Machine-learning estimates for known or invented materials (not simulated directly).

Zr5V (Cmmm) by ML-r2SCAN => width of the hyperbolic region 0.000 eV
NaFeGe (sodium iron germanide) (I4/mmm) by ML-r2SCAN => C13 22 GPa
SbNb3O9 (P21/m) by ML-HSE06 => αel 23.9 Å³ per formula unit
Rh-Pt-In compound RhPt9In2 (P4/mmm) by ML-r2SCAN => phonon band centre 118 cm-1
K3LiBr4 (R-3c) by ML-r2SCAN+rVV10 => volume 31.1 Å^3/atom
La-Y-Bi compound La4YBi5 (I4/m) by ML-r2SCAN+rVV10 => electronic density of states N(EF) with SO coupling 0.109 per eV per atom
amorphous As20Se54S26 by ML-r2SCAN+rVV10 (remark: a learned potential made the glass) => average atomic coordination 2.2
Ra2InNbO6 (radium indium niobium oxide) (Fm-3m), (110) slab by ML-r2SCAN => ESS − EV (filled surface states) 0.501 eV
NaVTe2 (sodium vanadium telluride) (C2/m) by ML-r2SCAN+rVV10 => estimated Eg (with SOC) 0.02 eV
Ba2Cu3AsS6 (C2/c) by ML-r2SCAN => total infrared absorption intensity 2824 km/mol
Ti10Hg7N6 (titanium mercury nitride) (R3m) by ML-r2SCAN => modulus of elasticity in tension 166 GPa
LiCu3N (lithium copper nitride) (Pm-3m) by ML-r2SCAN => C11 209 GPa
Tb3Ga3Cu12Si2Os4 (P-62m) by ML-r2SCAN => optical reflectivity R at 650 nm 57.0 %
Na2Nb2SeS3 (P3m1) by ML-r2SCAN => net magnetic moment μ 0.000 μB per atom
CaMnTi2O6 (P42mc) by ML-r2SCAN+U and HSE06 => hydrostatic piezoelectric strain coefficient (magnitude) 14.28 pC/N
SrBeBiH (P63mc) by ML-r2SCAN => estimated smallest direct gap 2.09 eV